Machine-learning estimates, not calculations

monoclinic HfO2, lithium at a hafnium site next to sulfur at an oxygen site by ML-HSE06 => binding energy of the -1 complex 3.16 eV
wurtzite GaN, Se on N's site next to Ti on Ga's site by surrogate HSE06 => energy released by the reaction Se_N(+1) + Ti_Ga(0) → Se_N–Ti_Ga(+1) 0.31 eV
GaP [F-43m], N hopping via vacancies, zinc-blende, on P's site, paired with a vacancy of P, charge +3 by ML-r2SCAN => migration barrier 2.21 eV
wurtzite AlN [P63mc], nearest-neighbour configuration of the N interstitial and Be at a site normally held by Al by ML-estimated HSE06 (remark: shallow levels aren't counted) => transition level above valence band (0/-1) 2.97 eV
bixbyite In2O3, empty In lattice site as a nearest neighbour of one Y atom in place of a host In atom by ML-estimated HSE06 (remark: shallow levels aren't counted) => transition level above valence band (+2/+1) 0.57 eV
rutile GeO2, nearest-neighbor pair of Si replacing a Ge atom and S on the O site by surrogate HSE06 => complex binding energy, S_O(0) + Si_Ge(0) → S_O–Si_Ge(0) -0.14 eV
zinc-blende InP, nearest-neighbor pair of an extra, interstitial C atom and a Sc_In substitution by surrogate HSE06 => binding energy, neutral complex from neutral partners 0.42 eV
corundum (Al2O3), Ti replacing an Al atom paired with a Li_i interstitial by ML-estimated HSE06 => binding energy (positive if they attract) (Ti_Al(0) + Li_i(+1) → Ti_Al–Li_i(+1)) 0.11 eV
4H-SiC [P63mc], Al occupying one Si site next to an interstitial Cr atom by ML-HSE06 (remark: shallow levels aren't counted) => E(+1/0) − E_VBM 1.58 eV
diamond cubic Si, Au on Si's site next to interstitial Cl by estimated HSE06 (remark: shallow levels aren't counted) => +1/0 thermodynamic level (from VBM) 0.28 eV
wurtzite ZnO [P63mc], Sc at a site normally held by Zn next to a single N interstitial by estimated HSE06 (remark: shallow levels aren't counted) => transition level below conduction band (+2/+1) 2.19 eV
ZrO2 [P21/c], W_int(+4), monoclinic by ML-estimated r2SCAN => activation energy for migration 2.38 eV
BN [F-43m], migration of interstitial Be, zinc-blende, charge +2 by ML-predicted HSE06 => migration barrier 1.5 eV